A fitted model's guesses for possibly hypothetical materials (not first-principles results).

At the ML-DFT (r2SCAN) level, Nb8Ta7Ti4W in R-3m shows an absorptive part of the interband relative permittivity at 0.5 eV of 160. At the ML-DFT (r2SCAN) level, Hf8PtY4 in Cm shows an absorptive part of the interband relative permittivity at 0.5 eV of 71. According to ML-DFT (r2SCAN), CdSb3Ti5 in P6_3/mcm has an absorptive part of the interband relative permittivity at 0.5 eV of 71. According to ML-DFT (r2SCAN), La2RhPd4Sn3 in P-4m2 has an absorptive part of the interband relative permittivity at 0.5 eV of 77. At the ML-DFT (r2SCAN) level, Ir2Hf3 in P-3m1 shows an absorptive part of the interband relative permittivity at 0.5 eV of 30.6. According to ML-DFT (r2SCAN), Ag4Mg3Pt in Immm has an absorptive part of the interband relative permittivity at 0.5 eV of 90. According to ML-DFT (r2SCAN), CuOs2P in P2_1/m has an absorptive part of the interband relative permittivity at 0.5 eV of 50. According to ML-r2SCAN+rVV10, Bi3In4Rh4Sr2 in C2/m has an absorptive part of the interband relative permittivity at 0.5 eV of 57. At the ML-DFT (r2SCAN) level, AuHg9In6 in P4_2/mcm shows an absorptive part of the interband relative permittivity at 0.5 eV of 156. At the ML-DFT (r2SCAN) level, GeSi7Ta4 in C2 shows an absorptive part of the interband relative permittivity at 0.5 eV of 36.8. At the ML-DFT (r2SCAN) level, CuPtSc2 in Fm-3m shows an absorptive part of the interband relative permittivity at 0.5 eV of 67. According to ML-DFT (r2SCAN), Ti3Zn7 in C2/m has an absorptive part of the interband relative permittivity at 0.5 eV of 56. According to ML-DFT (r2SCAN), BaCaCo10 in Pmmm has an absorptive part of the interband relative permittivity at 0.5 eV of 68. At the ML-DFT (r2SCAN) level, Cu4Ge3Sr2Zn in P-4m2 shows an absorptive part of the interband relative permittivity at 0.5 eV of 58. At the ML-DFT (r2SCAN) level, V2Fe2Pt in P4/mbm shows an absorptive part of the interband relative permittivity at 0.5 eV of 77. According to ML-DFT (r2SCAN), Ni5Pt4Rh in P4/mmm has an absorptive part of the interband relative permittivity at 0.5 eV of 98.